Estimated by a model fitted to DFT

crystal  functional  remark  interfacial work of separation [J/m^2]
Pnma SrCO3(001) on P63/mmc K3As(10-10)  ML-r2SCAN+rVV10  -  0.5
P-62m Pd2Ge(10-10) on P42/mcm AgTaF6(001)  ML-r2SCAN+rVV10  this method failed a lab check: work of separation  1